Rough figures, taken from calculations and perturbed at random

Si, Zn-C pair (Zn_Si–C_i)
functional: approximate HSE06 hybrid DFT
remark: Zn_Si–C_i(0) can rearrange into a lower defect; Zn_Si–C_i(0) has rearranged away from the named sites; the host may rearrange around Zn_Si–C_i(0); Zn_Si–C_i can rearrange into a lower defect
binding energy (positive if they attract) (Zn_Si(-1) + C_i(+1) → Zn_Si–C_i(0)): 1.37 eV

C [Fd-3m], nitrogen–vacancy centre (N_C–V_C)
functional: approximate HSE06 hybrid DFT
binding energy (positive if they attract) (between neutral defects): 4.8 eV

β-Ga2O3, Sn-vacancy pair (Sn_Ga–V_Ga)
functional: approximate HSE06 hybrid DFT
remark: Sn_Ga–v_Ga can rearrange into a lower defect; v_Ga can rearrange into a lower defect
binding energy (positive if they attract) (Sn_Ga(+1) + v_Ga(-3) → Sn_Ga–v_Ga(-2)): 2 eV

alpha-Al2O3 [R-3c], Ge-Y pair (Ge_Al–Y_Al)
functional: approximate HSE06 hybrid DFT
remark: Ge_Al–Y_Al(-3) may not be converged; some electrons of Ge_Al–Y_Al(-3) may be the host's own
transition level above valence band (-1/-3): 7.48 eV

C-type Y2O3, Ge-N pair (Ge_Y–N_O)
functional: approximate HSE06 hybrid DFT
binding energy (positive if they attract) (Ge_Y(+1) + N_O(-1) → Ge_Y–N_O(0)): 1.31 eV

diamond-cubic Ge [Fd-3m], S on Ge's site next to Sn on Ge's site
functional: approximate HSE06 hybrid DFT
transition level above valence band (+1/0): 0.19 eV

HfO2 [P21/c], Ta_i migration, monoclinic, +2 charge state, unpaired electrons: 1
functional: approximate HSE06 hybrid DFT
migration barrier (along [1 0 1]): 2.22 eV

HfZrO4 [Pc], Al-Ti pair (Al_Zr–Ti_Hf), chemically ordered alloy
functional: approximate HSE06 hybrid DFT
transition level below conduction band (-1/-2): 2.36 eV

GaN, P-Sc pair (P_N–Sc_Ga)
functional: approximate HSE06 hybrid DFT
binding energy (positive if they attract) (between neutral defects): -0.75 eV

β-Si3N4 [P63/m], P-vacancy pair (P_Si–V_Si)
functional: approximate HSE06 hybrid DFT
remark: P_Si–v_Si(-5) may not be converged; P_Si–v_Si can rearrange into a lower defect; v_Si(-4) may not be converged; v_Si can rearrange into a lower defect
binding energy (positive if they attract) (P_Si(-1) + v_Si(-4) → P_Si–v_Si(-5)): -0.1 eV

CaF2 [Fm-3m], O on F's site next to Y on Ca's site
functional: approximate HSE06 hybrid DFT
binding energy (positive if they attract) (between neutral defects): 6.07 eV

Y3Al5O12 [Ia-3d], B_i migration, garnet, +3 charge state
functional: approximate HSE06 hybrid DFT
migration barrier (in all three dimensions): 1.39 eV

GaP, Te-Zn pair (Te_P–Zn_Ga)
functional: approximate HSE06 hybrid DFT
binding energy (positive if they attract) (Fermi level at the conduction band's bottom): 0.24 eV

GaAs, As-O pair (As_Ga–O_As)
functional: approximate HSE06 hybrid DFT
transition level below conduction band (+1/-1): 0.36 eV

2H-MoS2 [P63/mmc], F on S's site next to a vacancy of S
functional: approximate HSE06 hybrid DFT
remark: at or just beyond a band edge in HSE06
transition level above valence band (-1/-2): 1.3 eV

hexagonal La2O3 [P-3m1], F on O's site next to Ge on La's site
functional: approximate HSE06 hybrid DFT
remark: the host may rearrange around F_O–Ge_La(-2)
transition level above valence band (-2/-4): 4.87 eV

rhombohedral LaAlO3 [R-3c], Hf on Al's site next to a vacancy of Al
functional: approximate HSE06 hybrid DFT
binding energy (positive if they attract) (between neutral defects): 4.22 eV

ZnO, Na-vacancy pair (Na_Zn–V_Zn)
functional: approximate HSE06 hybrid DFT
remark: a level of Na_Zn may be missing
binding energy (positive if they attract) (Fermi level at mid-gap): -0.19 eV

GaSb, C_i migration, neutral
functional: approximate HSE06 hybrid DFT
migration barrier (in all three dimensions): 0.09 eV

ZnTe, zinc divacancy (V_Zn–V_Zn)
functional: approximate HSE06 hybrid DFT
remark: the host may rearrange around v_Zn–v_Zn(0); v_Zn–v_Zn can rearrange into a lower defect
binding energy (positive if they attract) (between neutral defects): 0.63 eV

AlAs, H_i migration, +1 charge state
functional: approximate HSE06 hybrid DFT
migration barrier (in all three dimensions): 0.36 eV

4H-SiC, vanadium substituting for Si complexed with F in an interstitial position
functional: approximate HSE06 hybrid DFT
binding energy (positive if they attract) (between neutral defects): 1.88 eV

ZrO2 [P21/c], Zn migration by the interstitial mechanism, monoclinic, charge +2
functional: approximate r2SCAN meta-GGA
migration barrier (within the (1 0 0) plane): 1.65 eV

zinc-blende InP [F-43m], Se on P's site next to interstitial H
functional: approximate HSE06 hybrid DFT
binding energy (positive if they attract) (Se_P(+1) + H_i(-1) → Se_P–H_i(0)): 0.51 eV